Task: estimate the ML-r2SCAN+rVV10 result for a rhombohedral KYS2(0001)/cubic germanium(111) stack.
Answer: shortest distance across 3.4 Å

Task: estimate the ML-r2SCAN+rVV10 result for an orthorhombic strontium metavanadate (001)/cubic iron monosilicide (110) stack.
Answer: shortest distance across 1.7 Å

Task: estimate the ML-r2SCAN+rVV10 result for P-3m1 SrMg2N2(10-11) on Cmcm BaCu4S3(011), fit 2.
Answer: shortest distance across 1.9 Å

Q: What does ML-r2SCAN+rVV10 give for a rhombohedral KLaTe2(11-20)/orthorhombic Bi2Al4O9(100) stack?
A: The shortest distance across is 2.3 Å.

Q: What does ML-r2SCAN+rVV10 give for a hexagonal hafnium(0001)/cubic potassium bromide (100) stack?
A: The shortest distance across is 2.9 Å.

Task: estimate the ML-r2SCAN+rVV10 result for a cubic LiTl(100)/tetragonal copper indium diselenide (110) stack.
Answer: shortest distance across 2.5 Å

Task: estimate the ML-r2SCAN+rVV10 result for a monoclinic Cu6Sn5(100)/cubic yttrium oxide (110) stack.
Answer: shortest distance across 1.9 Å

Task: estimate the ML-r2SCAN+rVV10 result for a trigonal silica(10-11)/hexagonal barium nickelate (11-20) stack.
Answer: shortest distance across 1.6 Å

Q: What does ML-r2SCAN+rVV10 give for a cubic ruthenium monosilicide (110)/trigonal BaMg2As2(0001) stack?
A: The shortest distance across is 2.5 Å.

Task: estimate the ML-r2SCAN+rVV10 result for a hexagonal yttrium indium oxide (10-10)/tetragonal TaRu(110) stack, coincidence cell 4.
Answer: shortest distance across 2.0 Å

Task: estimate the ML-r2SCAN+rVV10 result for Fm-3m Ac(100) on R-3m NaHoS2(10-14).
Answer: shortest distance across 3.1 Å

Task: estimate the ML-r2SCAN+rVV10 result for a cubic LaZn(110)/cubic copper(111) stack, coincidence cell 3.
Answer: shortest distance across 2.4 Å

Q: What does ML-r2SCAN+rVV10 give for R-3m Bi(0001) on P-3m1 Sm2O2S(01-11)?
A: The shortest distance across is 3.1 Å.

Q: What does ML-r2SCAN+rVV10 give for a cubic AuZn(100)/cubic gallium phosphide (110) stack, coincidence cell 3?
A: The shortest distance across is 2.3 Å.

Q: What does ML-r2SCAN+rVV10 give for Amm2 BaTiO3(010) on Fm-3m SrF2(110)?
A: The shortest distance across is 2.3 Å.

Q: What does ML-r2SCAN+rVV10 give for F-43m InAs(100) on Pnma SrZrO3(101)?
A: The shortest distance across is 2.2 Å.

Task: estimate the ML-r2SCAN+rVV10 result for a cubic Ti3InN(100)/cubic zirconium nitride (100) stack.
Answer: shortest distance across 2.1 Å

Task: estimate the ML-r2SCAN+rVV10 result for R-3m NaInS2(10-14) on Fm-3m NbC(100).
Answer: shortest distance across 2.5 Å

Q: What does ML-r2SCAN+rVV10 give for an orthorhombic Ca3VN3(010)/hexagonal AlTi4N3(0001) stack?
A: The shortest distance across is 2.1 Å.

Task: estimate the ML-r2SCAN+rVV10 result for a cubic YMg(111)/cubic germanium(111) stack.
Answer: shortest distance across 2.7 Å

Q: What does ML-r2SCAN+rVV10 give for a rhombohedral CuRhO2(01-12)/monoclinic Zn3Mo2O9(001) stack, coincidence cell 3?
A: The shortest distance across is 1.9 Å.

Q: What does ML-r2SCAN+rVV10 give for a tetragonal lead titanate (100)/orthorhombic barium zinc fluoride (010) stack?
A: The shortest distance across is 2.1 Å.

Task: estimate the ML-r2SCAN+rVV10 result for a tetragonal bismuth oxychloride (001)/trigonal CaZn2P2(10-11) stack.
Answer: shortest distance across 2.7 Å

Task: estimate the ML-r2SCAN+rVV10 result for a hexagonal Nb5N6(10-10)/orthorhombic RuAl2(101) stack.
Answer: shortest distance across 2.0 Å